{"compound": "Pd2Ge (11-21) surface", "space_group": "P-62m", "method": "ML-RPBE", "adsorption energy of S by RPBE [eV]": -0.74}
{"compound": "Ni3Sb4 (20-1) surface", "space_group": "C2/m", "method": "ML-r2SCAN", "adsorption energy of H by r2SCAN [eV]": 0.10}
{"compound": "CuNi2Hf2 (123) surface", "space_group": "Immm", "method": "an ML model of the study of adsorption in HSE06 (starting from r2SCAN's structures)", "adsorption energy of H by HSE06 [eV]": -0.88}
{"compound": "GeHo2ZnS5 (112) surface", "space_group": "I4/mcm", "method": "ML-r2SCAN", "adsorption energy of OOH by r2SCAN [eV]": 2.95}